# Surrogate-model predictions for known or invented materials (not first-principles results)

Crystal, Theory, Remark, εs
a-Ta-Na-O (cation ratio Ta:Na = 60:40), ML-r2SCAN, a learned potential made the glass, 14
amorphous Si77B13N8H2 at 2.191 g/cm³, ML-r2SCAN, a learned potential made the glass, 17